non-crystalline Al₂O₃-SiO₂-P₂O₅-Li₂O (molar ratio 36.3:38.7:19.4:5.6) | ML-r2SCAN with HSE06's shift (remark: a learned potential made the glass; this method failed a lab check) | predicted Tauc bandgap Eg 6.82 eV
non-crystalline La₂O₃-doped Al₂O₃ (19 mol% La₂O₃) | ML-r2SCAN with HSE06's shift (remark: a learned potential made the glass; this method failed a lab check) | predicted Tauc bandgap Eg 6.22 eV
amorphous Co44La28Y28 oxide | ML-r2SCAN with HSE06's shift (remark: a learned potential made the glass; this method failed a lab check) | predicted Tauc bandgap Eg 4.09 eV
non-crystalline Se₅₁Te₄₅Ge₄ | ML-r2SCAN with HSE06's shift (remark: a learned potential made the glass; this method failed a lab check) | predicted Tauc bandgap Eg 0.80 eV
amorphous Zn15As6Te79 | ML-r2SCAN with HSE06's shift (remark: a learned potential made the glass; this method failed a lab check) | predicted Tauc bandgap Eg 0.65 eV
non-crystalline Si₀.₆₉Al₀.₃₁O₀.₆₇N₀.₇₈ | ML-r2SCAN with HSE06's shift (remark: a learned potential made the glass; this method failed a lab check) | predicted Tauc bandgap Eg 5.09 eV
non-crystalline HfO₂-Al₂O₃-WO₃ (molar ratio 83.6:5.8:10.6) | ML-r2SCAN with HSE06's shift (remark: a learned potential made the glass; this method failed a lab check) | predicted Tauc bandgap Eg 4.32 eV
amorphous Si67Y18Al15 oxynitride with 5% N | ML-r2SCAN with HSE06's shift (remark: a learned potential made the glass; this method failed a lab check) | predicted Tauc bandgap Eg 6.13 eV
non-crystalline SnO₂-Al₂O₃-In₂O₃ (molar ratio 91.3:5.4:3.3) | ML-r2SCAN with HSE06's shift (remark: a learned potential made the glass; this method failed a lab check) | predicted Tauc bandgap Eg 2.31 eV
non-crystalline Se₅₈Ta₂₈Sb₁₄ | ML-r2SCAN with HSE06's shift (remark: a learned potential made the glass; this method failed a lab check) | predicted Tauc bandgap Eg 1.75 eV
amorphous Si93La7 oxynitride with 93% N | ML-r2SCAN with HSE06's shift (remark: a learned potential made the glass; this method failed a lab check) | predicted Tauc bandgap Eg 4.46 eV
non-crystalline Se₆₅Nb₂₀As₁₅ | ML-r2SCAN with HSE06's shift (remark: a learned potential made the glass; this method failed a lab check) | predicted Tauc bandgap Eg 1.50 eV
non-crystalline Al₂O₃-MgO (molar ratio 42.9:57.1) | ML-r2SCAN with HSE06's shift (remark: a learned potential made the glass; this method failed a lab check) | predicted Tauc bandgap Eg 4.96 eV
non-crystalline P₂O₅-La₂O₃-Ta₂O₅-SiO₂ (molar ratio 48.2:18.7:11.6:21.4) | ML-r2SCAN with HSE06's shift (remark: a learned potential made the glass; this method failed a lab check) | predicted Tauc bandgap Eg 5.79 eV
non-crystalline SiO₂-Al₂O₃-Li₂O (molar ratio 72.6:16.6:10.8) | ML-r2SCAN with HSE06's shift (remark: a learned potential made the glass; this method failed a lab check) | predicted Tauc bandgap Eg 6.68 eV
non-crystalline ZrO₂-HfO₂-TiO₂-La₂O₃ (molar ratio 43.8:37.5:14.6:4.2) | ML-r2SCAN with HSE06's shift (remark: a learned potential made the glass; this method failed a lab check) | predicted Tauc bandgap Eg 4.49 eV
amorphous Se77P23 oxynitride with 20% N | ML-r2SCAN with HSE06's shift (remark: a learned potential made the glass; this method failed a lab check) | predicted Tauc bandgap Eg 3.63 eV
amorphous Bi23Sb10Te67 | ML-r2SCAN with HSE06's shift (remark: a learned potential made the glass; this method failed a lab check) | predicted Tauc bandgap Eg 0.75 eV
amorphous Ge41As19Se29Te11 | ML-r2SCAN with HSE06's shift (remark: a learned potential made the glass; this method failed a lab check) | predicted Tauc bandgap Eg 0.68 eV
non-crystalline SiO₂-Al₂O₃-TiO₂-B₂O₃ (molar ratio 68.2:9.8:16.2:5.8) | ML-r2SCAN with HSE06's shift (remark: a learned potential made the glass; this method failed a lab check) | predicted Tauc bandgap Eg 4.68 eV
non-crystalline Si₀.₉₃B₀.₀₇O₁.₅₃N₀.₂₉ | ML-r2SCAN with HSE06's shift (remark: a learned potential made the glass; this method failed a lab check) | predicted Tauc bandgap Eg 6.03 eV
non-crystalline ZrO₂-La₂O₃ (molar ratio 83.7:16.3) | ML-r2SCAN with HSE06's shift (remark: a learned potential made the glass; this method failed a lab check) | predicted Tauc bandgap Eg 5.18 eV
amorphous Ga42Al31Cu14Lu13 oxide | ML-r2SCAN with HSE06's shift (remark: a learned potential made the glass; this method failed a lab check) | predicted Tauc bandgap Eg 3.94 eV
non-crystalline Se₈₅P₁₅ | ML-r2SCAN with HSE06's shift (remark: a learned potential made the glass; this method failed a lab check) | predicted Tauc bandgap Eg 1.49 eV
amorphous S11Te54Ge35 | ML-r2SCAN with HSE06's shift (remark: a learned potential made the glass; this method failed a lab check) | predicted Tauc bandgap Eg 0.56 eV
non-crystalline HfO₂-ZnO-In₂O₃ (molar ratio 87.9:11.1:1) | ML-r2SCAN with HSE06's shift (remark: a learned potential made the glass; this method failed a lab check) | predicted Tauc bandgap Eg 5.25 eV
amorphous Sb51In5As44 | ML-r2SCAN with HSE06's shift (remark: a learned potential made the glass; this method failed a lab check) | predicted Tauc bandgap Eg 0.30 eV
non-crystalline GeO₂-Al₂O₃-ZnO (molar ratio 64.4:14.9:20.7) | ML-r2SCAN with HSE06's shift (remark: a learned potential made the glass; this method failed a lab check) | predicted Tauc bandgap Eg 4.06 eV
amorphous Hf96Y4 oxide | ML-r2SCAN with HSE06's shift (remark: a learned potential made the glass; this method failed a lab check) | predicted Tauc bandgap Eg 5.47 eV
non-crystalline Te₅₆As₂₄Sb₂₀ | ML-r2SCAN with HSE06's shift (remark: a learned potential made the glass; this method failed a lab check) | predicted Tauc bandgap Eg 0.65 eV
non-crystalline Ge₆₂Si₁₉Te₁₉ | ML-r2SCAN with HSE06's shift (remark: a learned potential made the glass; this method failed a lab check) | predicted Tauc bandgap Eg 0.53 eV
non-crystalline Te₄₁Zn₃₅In₂₁Si₃ | ML-r2SCAN with HSE06's shift (remark: a learned potential made the glass; this method failed a lab check) | predicted Tauc bandgap Eg 1.00 eV